Crystal	Symmetry	Case	Theory	Remark	Result
crystalline W3TiC4/a-HfSiO4 interface, interfacial oxygen 2 nm⁻²	-	-	ML-DFT (r2SCAN)	a learned potential made the glass	ideal work of separation with unrelaxed surfaces 1.77 J m-2
amorphous As9S65Se26	-	-	ML-DFT (r2SCAN)	a learned potential made the glass	total dielectric constant (electronic + ionic) 5.92
junction between zinc telluride and Hg0.25Zn0.75S0.0625Se0.0625Te0.875, coherently strained to (110)-oriented GaAs	-	-	ML-HSE06 with spin–orbit coupling	this method failed a lab check	valence band offset of ZnTe with respect to Hg0.25Zn0.75S0.0625Se0.0625Te0.875 -0.09 eV
P-3m1 La2O2S(0001) on P63/mmc WSe2(0001)	-	-	ML-r2SCAN+rVV10	this method failed a lab check	ideal work of separation (W_sep) 0.37 J m-2
Tb10B2SeS7	Amm2	-	ML-r2SCAN+rVV10	4f levels left out	estimated VBM–CBM gap 0.00 eV
CuZn(110) on Ta2O5(111) (B-type pentoxide structure)	-	-	ML-r2SCAN+rVV10 with HSE06 band edges	-	φ_Bn 0.98 eV
tetragonal TaZr2CN2	I4/mmm	-	ML-DFT (r2SCAN)	-	formation energy from the elements -1.49 eV per atom
tetragonal Al10Mg9Y6La9Sr2	P4/mmm	-	ML-DFT (r2SCAN)	-	rigidity modulus 29.7 GPa
1L tin monosulfide/1T-TaS2 interface	-	-	ML-r2SCAN+rVV10 with HSE06 band edges	this method failed a lab check	φ_Bn 1.80 eV
ceria(110) with a copper(001) overlayer	-	-	ML-r2SCAN+rVV10 with HSE06 band edges	-	φ_Bn 0.91 eV
HfV6Ge6	P6/mmm	(10-10) surface	ML-DFT (PBEsol)	-	surface energy per unit area 2.13 J m-2
monoclinic Lu4N2S3	C2/m	-	ML-DFT (r2SCAN)	-	estimated VBM–CBM gap 1.94 eV
cubic elemental manganese (Mn)	I-43m	Sr at infinite dilution	ML-DFT (r2SCAN)	-	solution enthalpy referenced to the pure solute element 2.50 eV
junction between InPSb (Sb content 6.25%) and In0.5625Al0.4375As0.5625P0.4375, coherently strained to (001)-oriented InP	-	-	ML-HSE06 with spin–orbit coupling	this method failed a lab check	conduction band offset of In0.5625Al0.4375As0.5625P0.4375 with respect to InP0.9375Sb0.0625 0.39 eV
Zr3Rh2AuZn3	P-62m	-	ML-DFT (r2SCAN)	-	plasma frequency 3.46 eV
a-Zr0.42Ta0.41Nb0.17O2.29	-	-	ML-DFT (r2SCAN)	a learned potential made the glass	total dielectric constant (electronic + ionic) 21.2
tetragonal Rh10Pt2Pd9V3	P4/mmm	-	ML-DFT (r2SCAN)	-	estimated VBM–CBM gap 0.00 eV
a-Al0.72Y0.28Ox	-	-	ML-DFT (r2SCAN)	a learned potential made the glass	total dielectric constant (electronic + ionic) 11.3
molybdenum dioxide (010) (P21/c)/BaAgP(10-10) (P63/mmc) contact	-	-	ML-r2SCAN+rVV10 with HSE06 band edges	this method failed a lab check	φ_Bn 0.76 eV
cubic ordered Cs0.5Rb0.5ScO2	Fd-3m	-	ML-DFT (r2SCAN)	without LO-TO splitting	highest Γ-point phonon frequency 633 cm^-1
a-Se0.59Ca0.41	-	-	ML-r2SCAN with HSE06's shift	a learned potential made the glass; this method failed a lab check	estimated Tauc gap energy E_T 2.80 eV
junction between lead titanate and lanthanum aluminate, coherently strained to (001)-oriented PbHf0.5Ti0.5O3	-	-	an ML model of a dielectric-dependent hybrid with spin–orbit coupling	this method failed a lab check	valence band offset of PbTiO3 with respect to LaAlO3 1.00 eV
monoclinic Zn3TeS2	Cc	V_Te center, at the chemical potential limit most favorable to the defect	ML-r2SCAN+rVV10 with HSE06 band edges	further charges may be stable	defect formation enthalpy with the Fermi energy at midgap 2.28 eV
Mo3Ga(100) (Pm-3n) on a KNdS2(10-14) (R-3m) substrate	-	-	ML-r2SCAN+rVV10	this method failed a lab check	ideal work of separation (W_sep) 1.47 J m-2